Surrogate-model predictions

## hafnium oxide in No. 29, Fe-for-Hf substitution adjacent to a vacant O site (Fe_Hf–Va_O)
ML-HSE06 hybrid DFT results
binding energy (positive if they attract) (Fe_Hf(0) + v_O(+2) → Fe_Hf–v_O(+2)): 0.64 eV

## wurtzite gallium nitride in No. 186, Cl-for-N substitution adjacent to an interstitial vanadium atom
estimated HSE06 hybrid DFT results
binding energy (positive if they attract) (Cl_N(0) + vanadium_i(0) → Cl_N–vanadium_i(0)): 0.66 eV